Estimated by a model fitted to DFT

Calculations on TaN(10-10) [P-62m] on a Sn(100) substrate with estimated r²SCAN+rVV10 yield an ideal work of separation of 2.5 J/m2.
With estimated r²SCAN+rVV10, we obtain for Ru(0001) on a NbIr(101) substrate an ideal work of separation of 5.1 J/m2.
Calculations on P-3m1 Ta2C(01-11) on Pm-3m AuZn(100) with estimated r²SCAN+rVV10 yield an ideal work of separation of 3.1 J/m2.
Calculations on CoPt(001) on a TiGe2(010) substrate with estimated r²SCAN+rVV10 yield an ideal work of separation of 3.8 J/m2.